# ML estimates for real and hypothetical materials (not calculations)

BaSn2S6N8 [Pm] (at 300 K) was studied in ML-r²SCAN, where its τ_median of heat-conducting phonons equals 6.9 ps.